## silver yttrium thallium telluride Ag<sub>2</sub>YTlTe<sub>4</sub> in I-4, Vac<sub>Te</sub> center, at the allowed chemical potentials that minimize its formation energy
ML-r2SCAN+rVV10 with HSE06 band edges results
remark: further charges may be stable
formation energy (E<sub>F</sub> = E<sub>g</sub>/2): 1.75 eV

## copper tin telluride Cu<sub>2</sub>SnTe<sub>3</sub> in Cc
ML-r2SCAN+rVV10 results
modulus of rigidity (G): 22.9 GPa

## a-(Y<sub>2</sub>O<sub>3</sub>)<sub>0.818</sub>(SiO<sub>2</sub>)<sub>0.182</sub>
ML-r2SCAN with HSE06's shift results
remark: a learned potential made the glass; this method failed a lab check
predicted optical band gap E<sub>g</sub> from the Tauc plot: 5.36 eV

## In0.6875Al0.3125P/In0.0625Ga0.9375As0.9375P0.0625 on Ge(001)
ML-HSE06+SOC results
remark: this method failed a lab check
CBO (second layer − the first layer): -0.35 eV

## Sc2Fe3Ga4 in Fmmm
ML-DFT-r2SCAN results
unscreened plasma frequency: 3.68 eV

## La2Se3 in Fddd, Se vacancy
ML-DD-RSH-CAM results
remark: further charges may be stable
(+/0) thermodynamic transition level above the valence band edge: 2.64 eV

## Cs6V3Ag3Se4S8 in P21/c
ML-DD-r2SCANH with spin-orbit coupling results
predicted band-gap energy: 2.61 eV

## C<sub>2</sub>H<sub>8</sub>CdO<sub>3</sub>B in P2<sub>1</sub>/c
ML-r2SCAN+rVV10 results
hole effective mass: 6.1 m_0